Crystal & Space group & Method & CBM effective mass [m0] \\
\hline
BaMg2(BO3)2 & I-42m & ML-r²SCAN & 0.51 \\
rhombohedral CsSc$_4$O$_2$N$_3$ & No. 166 & ML-r²SCAN & 0.55 \\
orthorhombic Cs$_2$ZnHfO$_4$ & No. 29 & ML-r²SCAN & 0.44 \\
Fr3Ta6NbI2O24 & P-1 & ML-r²SCAN & 1.81 \\
trigonal K$_2$Nb$_2$Bi$_2$O$_9$ & No. 154 & ML-r²SCAN & 1.39 \\
trigonal Rb$_3$Sc(AsO$_4$)$_2$ & No. 164 & ML-r²SCAN & 0.63 \\
Tl2VI4Cl2 & P21 & ML-r2SCAN+U+rVV10 & 3.1 \\
tetragonal K$_5$LuW$_4$O$_{16}$ & No. 88 & ML-r²SCAN & 3.7 \\
orthorhombic ZrCa$_3$F$_{10}$ & No. 63 & ML-r²SCAN & 11.1 \\
tetragonal mercury(I) iodide & No. 139 & ML-r2SCAN+rVV10 & 0.32 \\
triclinic Cs$_8$U$_2$Ag$_3$Cl$_{22}$ & No. 1 & ML-r2SCAN+U+rVV10 & 17.4 \\
orthorhombic CaAg$_2$ZrF$_8$ & No. 47 & ML-r²SCAN & 0.65 \\
monoclinic Ac$_4$Tl$_3$AgO$_8$ & No. 9 & ML-r2SCAN+rVV10 & 0.71 \\
orthorhombic MgGaH$_5$ & No. 62 & ML-r2SCAN+rVV10 & 0.65 \\
cubic KSrMnTaO$_6$ & No. 216 & ML-r2SCAN+rVV10 & 0.46 \\
monoclinic Pb$_2$(IO$_3$)(AsO$_4$) & No. 14 & ML-r²SCAN & 1.51 \\
CsK2AgCl4 & P212121 & ML-r2SCAN+rVV10 & 0.50 \\
orthorhombic Na$_6$Sr$_2$Li$_3$GdS$_2$O$_{16}$ & No. 19 & ML-r²SCAN & 1.12 \\
UK$_2$Cl$_6$ & P$\bar{1}$ & ML-r2SCAN+rVV10 & 18.4 \\
CsLaFeO3 & Cmcm & ML-r2SCAN+U & 0.77 \\
Rb2SmO2(OH) & R3m & ML-r²SCAN & 0.51 \\
monoclinic ZrTe$_2$O$_8$ & No. 15 & ML-r2SCAN, without spin-orbit coupling, over all directions & 0.54 \\
monoclinic Cs$_4$Co$_3$F$_{12}$ & No. 12 & ML-r2SCAN+U & 48 \\
HgBeTe2 & I-42d & ML-r²SCAN & 0.217 \\
triclinic C$_{13}$H$_{10}$N$_2$O$_4$ & No. 2 & ML-r2SCAN+rVV10 & 7.3 \\
orthorhombic Sr$_2$Ta$_3$O$_9$(OH) & No. 19 & ML-r²SCAN & 1.06 \\
monoclinic Lu$_4$Hf$_3$S$_{12}$ & No. 12 & ML-r²SCAN & 0.71 \\
trigonal LiTlSnBr$_6$ & No. 149 & ML-r2SCAN+rVV10 & 0.72 \\
hexagonal trilithium antimonide & No. 194 & ML-r²SCAN & 0.32 \\
MnSb2F12 & P-1 & ML-r2SCAN+U+rVV10 & 0.73 \\
tetragonal AgBi(SO$_4$)$_2$ & No. 82 & ML-r²SCAN & 1.20 \\
trigonal GdScCCl$_2$ & No. 156 & ML-r2SCAN+rVV10 & 0.52 \\